Ca in the Ti matrix (T = 700 K) by ML-r2SCAN → free energy of grain boundary segregation -0.3 eV
O in the Cu matrix (T = 750 K) by ML-r2SCAN → free energy of grain boundary segregation -0.8 eV
N in the Mo matrix (T = 600 K) by ML-r2SCAN → free energy of grain boundary segregation -2.1 eV
S in Pt at 600 K by ML-r2SCAN → free energy of grain boundary segregation -1.2 eV